Estimates, from a fitted model

# ML-estimated bandgap [eV]; ML-estimated Debye θ [K]
Co$_{0.54}$Mg$_{2.46}$Sb$_{0.995}$Bi$_{0.995}$Te$_{0.01}$, 0.35 220
La$_{3}$PSe$_{5}$Br$_{2}$ (Cc), 2.2 200
CoGaZn$_{2}$O$_{5}$, 2.6 480
Sr$_{0.95}$Li$_{2}$Eu$_{0.05}$SnS$_{4}$ (I-42m), 2.8 290
Ca$_{3}$YbSi$_{3}$P$_{7}$, 1.2 360
CsTiPO$_{5}$, 3.3 450
SmGaO3, 4.9 510
Ba$_{2}$Sb$_{0.31}$As$_{1.69}$S$_{5}$, 2.0 220
Co$_{0.1}$B$_{6}$P$_{0.9}$, 3.1 1200
Rb2TeS3, 2.3 150
Ga$_{1.93}$Ag$_{0.07}$Se$_{2.8}$, 2.1 240
Sr$_{2}$MnO$_{3.5}$Cl$_{0.5}$, 1.5 410
Cu2ZnSnS0.8Se3.2, 1.1 260
Na$_{2}$ZnGe$_{2}$O$_{6}$, 4.3 380
CaAlFe$_{2}$N$_{3}$, 1.0 540
Al$_{2}$ZnTe$_{5}$, 2.0 210
PtSe, 0.76 190
Tl2HgGeTe3.99S0.01, 0.53 120
Cs2SnI4.64Cl1.36, 1.6 100
Li$_{2}$Pb$_{3}$(SeO$_{3}$)$_{4}$, 4.1 240
AgMg$_{2}$AlTe$_{4}$, 2.4 190
BaGa$_{2}$Te$_{4}$, 1.4 170
K0.7Cs0.3NiI3, 1.5 120
Y$_{2}$Hg$_{2}$Se$_{3}$S$_{2}$, 1.8 180
Tm$_{2}$Mo$_{2}$O$_{7}$, 0.33 470
Cd$_{0.92}$Fe$_{0.08}$O, 2.4 330
WS$_{1.9}$Se$_{0.1}$ (R3m), 2.1 270
LiMn3InSnTe7, 0.9 170
RbNd$_{2}$AsS$_{7}$, 2.4 240
Sr$_{4}$As$_{2}$Te, 1.5 230
Na$_{3}$Sr$_{2}$C$_{2}$N$_{5}$, 3.8 340
CsCuSe$_{2}$, 1.2 140